Rough figures, taken from calculations and perturbed at random

| Compound | Space group | System | Theory | Remark | Result |
|---|---|---|---|---|---|
| wurtzite GaN | - | complex of Al at a site normally held by Ga and Fe on the Ga sublattice at nearest-neighbour separation | approximate HSE06 | - | complex binding energy for total charge -1 0.54 eV |
| monoclinic HfO2 | - | F on O's site next to N on O's site | approximate HSE06 | - | binding energy with the Fermi level at mid-gap 0.64 eV |
| 4H-SiC | - | nearest-neighbour pair of a single F atom replacing C and a single Ge atom replacing Si | approximate HSE06 | - | binding energy (positive if they attract) (Fermi level at the conduction band's bottom) 0.61 eV |
| hexagonal La2O3 | P-3m1 | O interstitial with Al substituting for La as its nearest neighbour | approximate HSE06 | the host may rearrange around Al_La–O_i(+2); the host may rearrange around O_i(+2) | complex binding energy for total charge +2 0.79 eV |